Machine-learning estimates, not calculations

{"formula": "IrSi(011)–Pt(111) interface", "xc": "ML-predicted r2SCAN+rVV10", "remark": "this method has passed no lab check, and failed one on pairs that react", "work of separation W_sep [J/m2]": 3.56}
{"formula": "Pm-3m ScPt(111) on I222 Ag2BaSnS4(010)", "xc": "ML-predicted r2SCAN+rVV10", "remark": "this method failed a lab check: work of separation", "work of separation W_sep [J/m2]": 1.74}
{"formula": "Pnnm CrB4(100)/P4/mmm MnPt(001) interface", "xc": "ML-predicted r2SCAN+rVV10", "work of separation W_sep [J/m2]": 5.52}
{"formula": "Fd-3m Ag2MoO4(111) on R3m MoS2(0001)", "xc": "ML-predicted r2SCAN+rVV10", "work of separation W_sep [J/m2]": 0.48}
{"formula": "Cmmm Ta5B6(010)/F-43m TbNiSb(110) interface", "xc": "ML-predicted r2SCAN+rVV10", "remark": "this method failed a lab check: work of separation", "work of separation W_sep [J/m2]": 3.19}
{"formula": "P4/mmm CoPt(100) on Cmcm Pd3Te2(010)", "xc": "ML-predicted r2SCAN+rVV10", "work of separation W_sep [J/m2]": 3.19}
{"formula": "Fm-3m NaI(100)/P4/nmm NaMgAs(001) interface", "xc": "ML-predicted r2SCAN+rVV10", "work of separation W_sep [J/m2]": 0.41}
{"formula": "Mo-terminated Mo3Si(001)–V(110) interface", "xc": "ML-predicted r2SCAN+rVV10", "remark": "this method has passed no lab check, and failed one on pairs that react", "work of separation W_sep [J/m2]": 5.16}
{"formula": "I4/mcm Mo5Si3(100)/R-3m PtCoO2(0001) interface", "xc": "ML-predicted r2SCAN+rVV10", "work of separation W_sep [J/m2]": 6.16}
{"formula": "Fddd TiGe2(010)/Fm-3m PbS(100) interface", "xc": "ML-predicted r2SCAN+rVV10", "remark": "this method failed a lab check: work of separation", "work of separation W_sep [J/m2]": 0.71}
{"formula": "Y2SiO5(001)–Ti(0001) interface", "xc": "ML-predicted r2SCAN+rVV10", "remark": "this method failed a lab check: a work of adhesion's change between two substrates", "work of separation W_sep [J/m2]": 1.81}
{"formula": "Pm-3m YPt3(111) on P63/mmc Zr2InN(0001)", "xc": "ML-predicted r2SCAN+rVV10", "work of separation W_sep [J/m2]": 4.33}
{"formula": "Pm-3m YB6(111)/Ima2 Ca2Al2O5(010) interface", "xc": "ML-predicted r2SCAN+rVV10", "remark": "this method failed a lab check: work of separation", "work of separation W_sep [J/m2]": 1.45}
{"formula": "Fm-3m TiC(100)/Fm-3m Li3Sb(110) interface", "xc": "ML-predicted r2SCAN+rVV10", "remark": "this method failed a lab check: work of separation", "work of separation W_sep [J/m2]": 1.03}
{"formula": "Ce(001) on Y-ended YB2(0001) (aluminium diboride structure)", "xc": "ML-predicted r2SCAN+rVV10", "remark": "this method has passed no lab check, and failed one on pairs that react", "work of separation W_sep [J/m2]": 1.76}
{"formula": "Fm-3m NaCl(100)/I4/mmm OsAl2(001) interface", "xc": "ML-predicted r2SCAN+rVV10", "work of separation W_sep [J/m2]": 0.33}
{"formula": "Pnma PtGe(001)/Pnma Co2Si(001) interface", "xc": "ML-predicted r2SCAN+rVV10", "work of separation W_sep [J/m2]": 2.91}
{"formula": "I41/amd YSi2(001)/P-4m2 AlInP2(001) [zincblende (100)] interface", "xc": "ML-predicted r2SCAN+rVV10", "remark": "this method failed a lab check: work of separation", "work of separation W_sep [J/m2]": 1.21}
{"formula": "Pmmn RuB2(100)/C2/c Pd5B2(201) interface", "xc": "ML-predicted r2SCAN+rVV10", "work of separation W_sep [J/m2]": 3.6}
{"formula": "I-42m V3S(110)/P42/mnm RuO2(110) interface", "xc": "ML-predicted r2SCAN+rVV10", "work of separation W_sep [J/m2]": 4.04}
{"formula": "Pnma LaGaO3(100)/Pnma GeSe(001) interface", "xc": "ML-predicted r2SCAN+rVV10", "work of separation W_sep [J/m2]": 0.41}
{"formula": "Fm-3m YSb(100)/Fm-3m NdSe(100) interface", "xc": "ML-predicted r2SCAN+rVV10", "work of separation W_sep [J/m2]": 1.27}
{"formula": "C2/m Nb6C5(11-1)/I4/mmm HfH2(101) interface", "xc": "ML-predicted r2SCAN+rVV10", "work of separation W_sep [J/m2]": 3.26}
{"formula": "Pbam Ru5Si3(100)/Im-3m W(110) interface", "xc": "ML-predicted r2SCAN+rVV10", "work of separation W_sep [J/m2]": 5.55}